Machine-learning estimates, not calculations

crystal, functional, remark, work of separation [J/m²]
ScGe(010) covered by Ag(111), surrogate r2SCAN+rVV10, -, 1.69
Fm-3m HoTe(100) on I4/mmm NbPd3(001), surrogate r2SCAN+rVV10, -, 2.5
Pm-3m AuZn(110) on P42/n Hf3Ge(110), surrogate r2SCAN+rVV10, -, 3.86
Al(111) bonded to Mo-terminated Mo2B(001) (CuAl2 structure), surrogate r2SCAN+rVV10, "this method has passed no lab check, and failed one on pairs that react", 4.16
InN(0001)B covered by hexagonal Co(10-10), surrogate r2SCAN+rVV10, this method failed a lab check: work of separation, 3.16
CoAl(110) on HfGeO4(112) (scheelite structure), surrogate r2SCAN+rVV10, this method failed a lab check: a work of adhesion's change between two substrates, 2.21
Pd2Si(10-10) covered by Dy(0001), surrogate r2SCAN+rVV10, -, 3.8
SrMoO4(001) covered by MgSiAs2(101), surrogate r2SCAN+rVV10, -, 0.64